| Crystal | Symmetry | System | Method | Defect formation energy [eV] |
|---|---|---|---|---|
| Fe3MoO6 | R-3 | neutral Mo vacancy, Mo-rich | ML-r²SCAN+U | 3.29 |